Estimated by a model fitted to DFT

NiSi2 (space group Fm-3m), As migration by the vacancy mechanism, fluorite-type, on Ni's site, paired with a vacancy of Ni | ML-estimated r2SCAN | migration barrier 2.87 eV